Estimated by a model fitted to DFT

Formula	Symmetry	System	Theory	Result
cubic Y2O3	Ia-3	single Ta atom replacing Y and the C_O substitutional defect on neighbouring sites	estimated HSE06	binding energy (attraction positive) for C_O(-1) + Ta_Y(+2) → C_O–Ta_Y(+1) 1.82 eV
wurtzite GaN	-	La on Ga's site next to interstitial Ga	ML-estimated HSE06	binding energy (positive if they attract) (between neutral defects) 0.46 eV
sinoite (Si2N2O)	-	Cl_O-S_N complex	surrogate HSE06	complex binding energy for total charge -2 -0.21 eV
2H-MoS2	-	complex of substitutional zirconium on the molybdenum sublattice and an extra, interstitial fluorine atom	ML-HSE06	binding energy at E_F = mid-gap -0.56 eV
HfZrO4	Pc	nearest-neighbour pair of the Re_Hf substitutional defect and the S-on-O substitution, an ordered alloy	ML-HSE06	pair binding energy at total charge +3 0.86 eV
SiGe, ordered as zinc blende (the real alloy is random)	-	C_Si substitutional defect and Bi occupying one Ge site side by side	estimated HSE06	binding energy (positive if they attract) (Bi_Ge(+1) + C_Si(0) + e⁻ → Bi_Ge–C_Si(0)) 0.43 eV
bixbyite Sc2O3	-	C_i interstitial beside substitutional C on the O sublattice	ML-estimated HSE06	pair binding energy at total charge +6 0.61 eV
zinc-blende ZnSe	F-43m	interstitial hydrogen beside a Ta_Zn substitution	ML-estimated HSE06	binding energy (positive if they attract) (Ta_Zn(+1) + H_i(+1) → Ta_Zn–H_i(+2)) -0.21 eV